Machine-learning estimates, not calculations

According to estimated r²SCAN+rVV10, Pm-3m PdCu3(110) on P-6m2 ZrTe(10-10) has a work of separation per unit area of 1.67 J/m².